# Surrogate-model predictions for real and hypothetical materials (not first-principles results)

crystal, symmetry, method, remark, estimated band gap Eg [eV]
Mg2GeTe4, Fd-3m, ML-r²SCAN+rVV10, -, 0.0
TbSnSi, C2/m, ML-r2SCAN, 4f levels left out, 0.0
tetragonal RhIrSn5Cu5, "P4/mmm, no. 123", ML-r2SCAN, -, 0.0
monoclinic Lu2Dy3Te7, "C2/m, no. 12", ML-r²SCAN+D4, 4f levels left out, 0.0
orthorhombic Al2In4S9, "Cmc21, no. 36", ML-r²SCAN+rVV10, -, 2.0
tetragonal PtSm2O4, "I4/mmm, no. 139", ML-r²SCAN+rVV10, 4f levels left out, 0.0
orthorhombic SnMg2Se3, "Immm, no. 71", ML-r²SCAN+rVV10, -, 0.6
orthorhombic Sc4BSe3, "Cmmm, no. 65", ML-r2SCAN, -, 0.0